| Formula | Space group | Case | Method | Valence band maximum below the vacuum level [eV] |
|---|---|---|---|---|
| Ba2Sr2Pa2Sb3P3 (001) | C2/m | - | ML-r2SCAN+rVV10 | 2.43 |
| Ca4SnSe4S (100) | C2/m | - | ML-DFT-r2SCAN | 4.53 |
| VRhSn (210) | F-43m | - | ML-DFT-r2SCAN | 4.38 |
| Y24Al7OsO48 | Cm | (010) surface | ML-DFT-r2SCAN | 3.37 |
| MgMo2SiO4(PO4)2 (111) | C2/c | - | ML-r2SCAN+rVV10 | 5.40 |
| defect stannite zinc thiogallate (103) | - | - | ML-r2SCAN+rVV10 | 6.55 |
| Al5B3C6 (010) | Cm | - | ML-DFT-r2SCAN | 4.70 |
| Sr4Zn4Ge19 (100) | I-43m | - | ML-DFT-r2SCAN | 3.91 |